Machine-learning estimates, not calculations

Formula & Theory & Remark & Work of separation [J/m²] \\
\hline
P4/mmm MnPt(101) on C2/m NbSb2(20-1) & ML-r²SCAN+rVV10 & - & 2.26 \\
ZnO(10$\bar{1}$0) (P6$_{3}$mc)/CaSnO$_{3}$(01$\bar{1}$2) (R$\bar{3}$) & ML-r²SCAN+rVV10 & - & 1.31 \\
Ag$_{3}$PS$_{4}$(010) (Pmn2$_{1}$)/Ge$_{2}$ON$_{2}$(100) (Cmc2$_{1}$) & ML-r²SCAN+rVV10 & - & 0.87 \\
Pd$_{2}$B(010) (Pnnm)/SrCaSi(101) (Pnma) & ML-r²SCAN+rVV10 & this method failed a lab check: work of separation & 2.39 \\
R-3m B13C2(01-12) on P63/mmc PdTe(10-10) & ML-r²SCAN+rVV10 & - & 1.96 \\
Ta(110)–MoO$_{2}$(010) interface & ML-r²SCAN+rVV10 & this method has passed no lab check, and failed one on pairs that react & 3.86 \\
YSe(100) (Fm$\bar{3}$m)/Mo$_{3}$B$_{2}$(110) (P4/mbm) & ML-r²SCAN+rVV10 & - & 2.52 \\
Cr(110) on Si-ended CoSi(111) (FeSi structure) & ML-r²SCAN+rVV10 & this method has passed no lab check, and failed one on pairs that react & 3.93 \\
YSi$_{2}$(11$\bar{2}$0) (P6/mmm)/RuB$_{2}$(110) (Pmmn) & ML-r²SCAN+rVV10 & - & 2.38 \\
Pm-3m RuAl(100) on Fm-3m LaTe(100) & ML-r²SCAN+rVV10 & - & 3.18 \\
NbRu(101) (P4/mmm)/Nb$_{5}$Te$_{4}$(110) (I4/m) & ML-r²SCAN+rVV10 & - & 2.34 \\
Cmc21 K2S3(100) on C2/c LiTa3O8(110) & ML-r²SCAN+rVV10 & - & 0.56 \\
Hf$_{2}$Si(101) (I4/mcm)/Na$_{2}$PtO$_{2}$(011) (Immm) & ML-r²SCAN+rVV10 & this method failed a lab check: work of separation & 1.52 \\
Fm-3m Co2MnSn(100) on P4/mmm PdHg(101) & ML-r²SCAN+rVV10 & - & 3.14 \\
Ba$_{3}$SiO$_{5}$(112) (I4/mcm)/Ta$_{3}$N$_{5}$(001) (Cmcm) & ML-r²SCAN+rVV10 & - & 1.34 \\
6H SiC(0001)B/RbSmO$_{2}$(0001) (R$\bar{3}$m) & ML-r²SCAN+rVV10 & - & 0.76 \\